Estimates, from a fitted model

For each compound: ML-estimated energy gap [eV]; ML-estimated modulus of compression [GPa]; ML-estimated thermal conductivity [W/(m K)]
Ca0.2Sr1.8TmAsO6 = 4.64 142 2.48
monoclinic Mn0.2Ni0.8Sb2Se4 [C2/m, no. 12] = 0.53 36.5 0.97
Cu4 Dy6 Ga6 O27 V2 = 2.40 142 2.08
Nb4Bi6O19 = 2.92 73 1.62
ZrCs4Cl6 = 1.95 15.1 0.53
hexagonal B1 Fe2 O12 V3 [P6_3/m, no. 176] = 2.19 71 3.85
strontium zirconium oxide (Sr2Zr7O16) = 5.32 168 2.59
Ba1 Li2 S4 Si1 = 4.22 44.6 1.95